Surrogate-model predictions for possibly hypothetical materials (not first-principles results):

ML-r²SCAN+rVV10, against HSE06's band edges run on MnInAlS4 (space group Imma), As on S's site finished: energy separation between the deepest defect level and the nearest band edge = 0.61 eV